Pd₅Au₂ (C2/m); ML-DFT (r2SCAN); plasma frequency 4.80 eV
Ti₂GeO₆ (I4₁/amd), Ge self-interstitial; ML-DD-RSH-CAM (remark: further charges may be stable); trap level E_t − E_v (0/+) 4.75 eV
Rb₂PdF₆(331) surface (Fm3̄m); ML-DFT (r2SCAN); γ_surf 0.16 J m⁻²
Ra₂WO₅ (Pnma); ML-DFT (r2SCAN); isotope-pure κ_ph at T = 300 K, averaged over directions (BTE, r2SCAN) 1.57 W m⁻¹ K⁻¹
V2O5 (P63/m), (11-23) surface; ML-DFT (r2SCAN); γ_surf 0.27 J m⁻²
Rb₃NaBi₂Sb₂Se₈ (Pm); ML-DFT (r2SCAN); hole effective mass 1.00 m0
Gd₃YIn₄Ag₈O₁₆ (R3); ML-DFT (r2SCAN); modulus of rigidity (G) 26.1 GPa
amorphous Si₀.₅₄Ba₀.₄₁Sr₀.₀₅O₀.₈₅N₀.₄₆; ML-r2SCAN with HSE06's shift (remark: a learned potential made the glass; this method failed a lab check); predicted optical band gap (Tauc) 4.07 eV
LiGaS₂ (I4̄2d), neutral S vacancy, S-rich; ML-HSE06+D3; E_form 3.24 eV
HfFe₂ (Fd3̄m); ML-DFT (r2SCAN) (remark: without LO-TO splitting); ω_max(Γ) 330 cm-1
amorphous TiO₂–Al₂O₃–WO₃ (53.8 mol% TiO₂, 17 mol% Al₂O₃, 29.2 mol% WO₃); ML-r2SCAN with HSE06's shift (remark: a learned potential made the glass; this method failed a lab check); predicted optical band gap (Tauc) 4.08 eV
Li₂Ti₆O₁₃ (C2/m), Ir replacing Li, in the growth that favours it most; ML-r2SCAN with HSE06 band edges (remark: further charges may be stable); E_form (E_F at midgap) 0.22 eV
MnSc₄In₅ (P4/m), neutral Mn vacancy, Mn-rich; ML-DFT (r2SCAN); E_form 0.68 eV
AgCu₂GeS₄ (I4̄2m); ML-DFT (r2SCAN); compression modulus 79 GPa
PdTe₂/monolayer MoTe₂ junction; ML-r2SCAN+rVV10 with HSE06 band edges (remark: this method failed a lab check); φ_Bn 0.84 eV
junction between β-Al₁.₂₅In₀.₅Ga₀.₂₅O₃ and β-Al₁.₂₅Ga₀.₇₅O₃ on β-Al₀.₂₅Ga₁.₇₅O₃(010); an ML model of a dielectric-dependent hybrid + SOC (remark: this method failed a lab check); band offset CBM(β-Al₁.₂₅Ga₀.₇₅O₃) − CBM(β-Al₁.₂₅In₀.₅Ga₀.₂₅O₃) 0.95 eV
amorphous Sb₃₁Se₃₁Ge₂₇S₁₁; ML-r2SCAN+rVV10 (remark: a learned potential made the glass); ΔE_form -0.08 eV atom⁻¹
Y4GaThS4 (I4/m), (110) surface; ML-DFT (r2SCAN); γ_surf 0.97 J m⁻²
Sc₄Rh₂In₅ (Pbam); ML-DFT (r2SCAN); modulus of rigidity (G) 47.1 GPa
AlN (P6₃mc), Ti replacing Al; ML-r2SCAN with HSE06 band edges (remark: further charges may be stable); trap level E_t − E_v (0/+) 3.82 eV
Si₂₂H₂₈Mg₃N₂O₁₄P₂ (P1̄); ML-r2SCAN+rVV10; modulus of rigidity (G) 10.6 GPa
crystalline Mo3OsC4 on amorphous HfO2 with 2 O/nm² between them; ML-DFT (r2SCAN) (remark: a learned potential made the glass; this method failed a lab check); effective work function of the metal on the dielectric 4.67 eV
Ga3Cu on amorphous HfSiO4; ML-DFT (r2SCAN) (remark: a learned potential made the glass; this method failed a lab check); effective work function of the metal on the dielectric 4.23 eV
Mn₄Co₈Ge₃P (P4/mmm); ML-DFT (r2SCAN); compression modulus 214 GPa